Machine-learning estimates, not calculations

Crystal	Space group	System	Functional	Result
TiO2	I41/amd	interstitial Ru diffusion, anatase, charge +3	ML-HSE06	energy barrier for diffusion (excluding formation) 1.47 eV
θ-Al2O3	-	W_Al bound to a nearest-neighbour Al vacancy in charge state -2	ML-estimated HSE06	long-range migration barrier 2.97 eV
GeO2	P3121	C_int, q = +4, α-quartz	surrogate r2SCAN	hopping barrier for long-range diffusion 1.2 eV
InP	F-43m	+2 state of Ru(i), zinc-blende	surrogate r2SCAN	activation energy for migration 1.34 eV
Ge	Fd-3m	chromium migration by the interstitial mechanism, diamond-cubic, charge +2	ML-HSE06	migration barrier 0.56 eV
BeO	-	B_i carrying total charge +1, wurtzite	estimated r2SCAN	long-range migration barrier 1.24 eV
wurtzite AlN	-	vacancy-mediated Si_N (V_N partner) with charge 0	surrogate r2SCAN	migration barrier 4.96 eV
ZrO2	-	diffusing Mo interstitials in the +2 charge state, tetragonal	surrogate r2SCAN	activation energy for migration 1.85 eV
In0.5Ga0.5As, with In and Ga in alternate (001) planes (the real alloy is mostly random)	-	Sn interstitial [+1]	ML-predicted r2SCAN	activation energy for migration 0.71 eV
Si3N4	P63/m	+1 state of interstitial Ta atoms, β-phase	ML-predicted HSE06	rate-limiting migration barrier 0.97 eV
3C-SiC	-	vacancy-assisted Cl on Si sites (with V_Si) in the -1 charge state	ML-estimated r2SCAN	energy barrier for diffusion (excluding formation) 4.64 eV
Sc2O3	Ia-3	tungsten migration by the interstitial mechanism, bixbyite, charge +1	estimated HSE06	rate-limiting migration barrier 2.04 eV